Machine-learning estimates, not calculations

[surrogate r2SCAN+rVV10] MoC (10−11) (tungsten carbide structure) covered by TiN (001) (remark: this method has passed no lab check, and failed one on pairs that react): work of interfacial separation per unit area = 2.37 J m⁻²
[surrogate r2SCAN+rVV10] LaCuO3 (01-12) (R-3c) on ZrO2 (100) (P42/nmc) (remark: this method failed a lab check: work of separation): interface separation energy = 1.65 J m⁻²
[surrogate r2SCAN+rVV10] NbN (100) (Fm-3m) on Ti2GaC (0001) (P63/mmc): interface separation energy = 3.73 J m⁻²
[surrogate r2SCAN+rVV10] Zr2Ni (101) (I4/mcm) on Ta2Si (101) (I4/mcm): interface separation energy = 4.62 J m⁻²
[surrogate r2SCAN+rVV10] ZrTe2 (0001) (P-3m1) on TlBiS2 (0001) (R-3m) (remark: this method failed a lab check: work of separation): interface separation energy = 0.3 J m⁻²
[surrogate r2SCAN+rVV10] P-3m1 CaMg2N2(0001) on Fm-3m Na2Se(111): interface separation energy = 0.37 J m⁻²
[surrogate r2SCAN+rVV10] Pb (110) (Fm-3m) on AlF3 (10-14) (R-3c) (remark: this method failed a lab check: work of separation): interface separation energy = 0.33 J m⁻²
[surrogate r2SCAN+rVV10] Si (111) (Fd-3m) on CuPN2 (100) (I-42d): interface separation energy = 2.35 J m⁻²
[surrogate r2SCAN+rVV10] Sr3P2O8 (0001) (R-3m) on KPrTe2 (0001) (R-3m): interface separation energy = 0.53 J m⁻²
[surrogate r2SCAN+rVV10] PdCoO2 (01-12) (R-3m) on CrO2 (100) (P42/mnm): interface separation energy = 1.81 J m⁻²
[surrogate r2SCAN+rVV10] YAg (100) (Pm-3m) on TiGa3 (001) (I4/mmm): interface separation energy = 3.03 J m⁻²
[surrogate r2SCAN+rVV10] Fm-3m Co2MnGa(100) on Cmce LaOS(201) (remark: this method failed a lab check: work of separation): interface separation energy = 1.91 J m⁻²
[surrogate r2SCAN+rVV10] Cu (110) (Fm-3m) on CaWO4 (101) (I41/a) (remark: this method failed a lab check: work of separation): interface separation energy = 0.8 J m⁻²
[surrogate r2SCAN+rVV10] Fm-3m Co2FeAl(100) on Pnma Ni3B(001): interface separation energy = 4.64 J m⁻²
[surrogate r2SCAN+rVV10] LaFeO3 (100) (Pnma) on Li2S (110) (Fm-3m): interface separation energy = 1.48 J m⁻²
[surrogate r2SCAN+rVV10] SrZnO2 (001) (Pnma) on YSF (0001) (P63/mmc): interface separation energy = 1.37 J m⁻²
[surrogate r2SCAN+rVV10] NiSb2 (010) (Pnnm) on Nb3Te (110) (Pm-3n): interface separation energy = 2.97 J m⁻²
[surrogate r2SCAN+rVV10] Be (10-10) (P63/mmc) on BeO2H2 (001) (P212121) (remark: this method failed a lab check: work of separation): interface separation energy = 0.79 J m⁻²
[surrogate r2SCAN+rVV10] Zr3Al3C5 (0001) (P63/mmc) on YNi2 (111) (Fd-3m): interface separation energy = 2.6 J m⁻²
[surrogate r2SCAN+rVV10] Fm-3m Pb(100) on F-43m GaN(110) (remark: this method failed a lab check: work of separation): interface separation energy = 0.93 J m⁻²
[surrogate r2SCAN+rVV10] Ti2GaC (0001) (P63/mmc) on LaAsTe (001) (Pnma) (remark: this method failed a lab check: work of separation): interface separation energy = 2.81 J m⁻²
[surrogate r2SCAN+rVV10] Ti6O (0001) (P-31c) on Cu3Au (111) (Pm-3m): interface separation energy = 4.02 J m⁻²
[surrogate r2SCAN+rVV10] BaMg2P2 (0001) (P-3m1) on TlInTe2 (100) (I4/mcm): interface separation energy = 0.45 J m⁻²
[surrogate r2SCAN+rVV10] CdO (100) (Fm-3m) on AlAs (110) (F-43m): interface separation energy = 1.43 J m⁻²
[surrogate r2SCAN+rVV10] TmTl (111) (Pm-3m) on Li3Sb (111) (Fm-3m) (remark: this method failed a lab check: work of separation): interface separation energy = 1.17 J m⁻²
[surrogate r2SCAN+rVV10] NbN (100) (Fm-3m) on Na2S (110) (Fm-3m) (remark: this method failed a lab check: work of separation): interface separation energy = 0.86 J m⁻²
[surrogate r2SCAN+rVV10] Fm-3m VH2(111) on P3121 GeO2(10-10) (remark: this method failed a lab check: work of separation): interface separation energy = 2.62 J m⁻²
[surrogate r2SCAN+rVV10] Ir2P (111) (Fm-3m) on CoGe (001) (C2/m): interface separation energy = 3.86 J m⁻²
[surrogate r2SCAN+rVV10] Pm-3m ZrRh3(110) on P42/mnm MnF2(100) (remark: this method failed a lab check: work of separation): interface separation energy = 1.57 J m⁻²
[surrogate r2SCAN+rVV10] CoSi2 (111) (Fm-3m) on NbIr (101) (P4/mmm): interface separation energy = 4.02 J m⁻²
[surrogate r2SCAN+rVV10] Ta5Si3 (110) (I4/mcm) on W5Si3 (110) (I4/mcm): interface separation energy = 5.72 J m⁻²
[surrogate r2SCAN+rVV10] IrGe (001) (Pnma) on ThNi2 (0001) (P6/mmm): interface separation energy = 3.82 J m⁻²